Crystal; Symmetry; Theory; Remark; Result
CuKPaTe3; Cmcm; ML-r2SCAN+rVV10; -; K0 28.0 GPa
Al3Sc (111)/CaTiO3 (001) (orthorhombic perovskite type) stack; -; ML-r2SCAN+rVV10; this method failed a lab check; interfacial work of separation 1.37 J m⁻²
Fe2P2O7F2; P1; ML-r2SCAN; without LO-TO splitting; highest-frequency Γ mode without LO–TO splitting 1157 1/cm
Cu3GaLa2; Fmmm; ML-r2SCAN; -; K0 70 GPa
β-Al1.5In0.25Ga0.25O3/β-AlIn0.25Ga0.75O3 heterojunction grown on β-Ga2O3(010); -; an ML model of a dielectric-dependent hybrid + SOC; this method failed a lab check; conduction band discontinuity ΔEc (positive if higher in the second layer) -0.35 eV
ZnAs; Pbca; ML-r2SCAN; -; average lattice thermal conductivity κL at room temperature without isotope scattering (Boltzmann transport equation, r2SCAN) 3.4 W/mK
C30H30Gd2N2O16; P-1; ML-r2SCAN+rVV10; -; K0 22.0 GPa
Cd2O6SbSc; R3; ML-r2SCAN; without LO-TO splitting; highest-frequency Γ mode without LO–TO splitting 693 1/cm